tetragonal ZnFeHf₂C (space group P4/mmm) was studied in ML-r²SCAN, where its vt equals 3.02 km s⁻¹.

Within ML-r²SCAN, Sr2CuMn4Ge3 (space group P-4m2) is found to have a vt of 2.75 km s⁻¹.

tetragonal Ga₄Ru₅Mo (space group P4/mmm) was studied in ML-r²SCAN, where its vt equals 3.06 km s⁻¹.

orthorhombic Mo₆ReTb₂ (space group Pbam) was studied in ML-r²SCAN, where its vt equals 2.52 km s⁻¹.

rhombohedral HoCsS₂ (space group R-3m) was studied in ML-r2SCAN+rVV10, where its vt equals 2.36 km s⁻¹.

Within ML-r2SCAN+U, triclinic Cu₂Ga₂VCa₂F₁₅ (space group P-1) is found to have a vt of 2.38 km s⁻¹.

hexagonal TiZrSbAs (space group P-6m2) was studied in ML-r²SCAN, where its vt equals 3.09 km s⁻¹.

Within ML-r²SCAN, monoclinic In₂ScN₃ (space group Pc) is found to have a vt of 3.03 km s⁻¹.

tetragonal In₄Pt₄Pd₅ (space group I4/m) was studied in ML-r²SCAN, where its vt equals 1.74 km s⁻¹.

Within ML-r²SCAN, HfTi2Co6Si6 (space group Cmmm) is found to have a vt of 4.15 km s⁻¹.

hexagonal Y₂InCa₃Nb₃ (space group P-62m) was studied in ML-r²SCAN, where its vt equals 2.38 km s⁻¹.

cubic BaPtSi (space group F-43m) was studied in ML-r²SCAN, where its vt equals 1.69 km s⁻¹.

Within ML-r²SCAN, K3SrNpW2O12 (space group P4/mbm) is found to have a vt of 2.95 km s⁻¹.

ZrW2O8 (space group C2/m) was studied in ML-r2SCAN+rVV10, where its vt equals 2.13 km s⁻¹.

PbGaF5 (space group P212121) was studied in ML-r²SCAN, where its vt equals 1.97 km s⁻¹.

Within ML-r²SCAN, tetragonal Ag₈Mg (space group I4/mmm) is found to have a vt of 1.76 km s⁻¹.